# Values estimated by a neural network for possibly hypothetical materials

| compound | space group | system | theory | remark | result |
|---|---|---|---|---|---|
| Pt2PbBr6 | P4/ncc, #130 | - | ML-r2SCAN+U+rVV10 | - | mean electron effective mass 0.90 electron masses |
| (21-31) Ge3Sb4Se9S3 surface | R3c, #161 | from the bulk band edges | ML-HSE | - | ionization potential 6.03 eV |
| CdSeTe (93.75% Te)–Hg0.4375Cd0.5Mg0.0625Te heterointerface, (001) orientation, at the in-plane lattice constant of CdTe | - | - | ML-HSE06 with spin–orbit coupling | this method failed a lab check | electron barrier from the first layer into the second -0.40 eV |
| PdSn/GaN(10-10) metal-semiconductor junction | - | - | ML-r2SCAN with HSE06 band edges | this method failed a lab check | electron barrier 1.27 eV |
| LaRuIn4 | Pmma | - | ML-r²SCAN | - | plasma frequency 3.04 eV |
| bilayer of TiSe2 | - | - | ML-r2SCAN+rVV10 | this method failed a lab check | work of separation 0.329 J/m² |
| Hg0.0625Zn0.9375S0.375Te0.625–Cd0.1875Mg0.8125S0.4375Se0.5625 heterointerface, (001) orientation, at the in-plane lattice constant of InP | - | - | ML-HSE06 with spin–orbit coupling | this method failed a lab check | electron barrier from the first layer into the second 0.07 eV |
| (110) Ag2NaPSe4 surface | Pmn21, #31 | - | ML-r²SCAN | - | ionization potential 4.98 eV |